Estimated by a model fitted to DFT

- monoclinic HfO2, sulfur hopping between interstitial positions, neutral charge state: ML-predicted DFT-r2SCAN migration barrier 1.87 eV